Values estimated by a neural network for materials that may not exist (not first-principles results).

Tl$_{3}$SbS$_{3}$ [R3m, No. 160] was studied in ML-DFT-r2SCAN, where its shear modulus equals 7.7 GPa.
LaCu$_{4}$Ga [F$\bar{4}$3m, No. 216] was studied in ML-DFT-r2SCAN, where its shear modulus equals 34.8 GPa.